formula	space group	system	theory	remark	result
Ti6Mn3Al4Co3O24	#42	-	ML-r2SCAN+U	-	shear modulus 77 GPa
Si25C23	#156	-	ML-HSE06	-	electronic permittivity 6.76
a-Sb0.33Se0.26Te0.21Ti0.2	-	-	an ML model of a learned potential	-	density 5.26 g/cm³
1L GaSe contacted by RuAl (110)	-	-	ML-r2SCAN+rVV10 with HSE06 band edges	this method failed a lab check	electron barrier 1.00 eV
Sr3UN4	#42	-	ML-r²SCAN	-	electron effective mass 9.5 electron masses
CaIr4Bi12	#204	neutral Ir vacancy, Ir-rich	ML-r²SCAN	-	formation energy 0.86 eV
InAs/HfTiO4 interface	-	-	ML-r2SCAN with hybrid band edges	a learned potential made the glass; this method failed a lab check	electron barrier 2.44 eV
Sc3RuC4 on a β-Ga2O3 (100) substrate	-	-	ML-r2SCAN with HSE06 band edges	this method failed a lab check	electron barrier 0.00 eV
Ca2Sn (dicalcium stannide)	#62	Cu dopant on a Sn site, in the growth that favours it most	ML-r2SCAN with HSE06 band edges	further charges may be stable	formation energy with Fermi level in mid gap 0.82 eV
YSnNbMo2O12	#8	-	ML-r2SCAN+rVV10	-	bulk modulus 69 GPa
interface of Si1−xGex (x = 0.5) with Si1−xGex (x = 0.1875), pseudomorphic on Si0.25Ge0.75(001)	-	-	ML-HSE06 with spin–orbit coupling	this method failed a lab check	electron barrier from the first layer into the second -0.30 eV
Al2Ti4O11	#15	Ba dopant on an Al site	ML-r2SCAN with HSE06 band edges	further charges may be stable	transition level above valence band (0/-1) 1.50 eV
amorphous Si62B29P9 oxide	-	-	ML-r²SCAN	a learned potential made the glass	static dielectric constant 3.74
LiTi2O3	P-3m1	-	ML-r²SCAN	-	estimated band gap 0.00 eV
amorphous hafnium aluminum oxynitride (Hf0.85Al0.15O0.231N1.129)	-	-	ML-r²SCAN	a learned potential made the glass	static dielectric constant 24.3
W	Im-3m	dilute Pt solute	ML-r²SCAN	-	heat of solution from its element 0.93 eV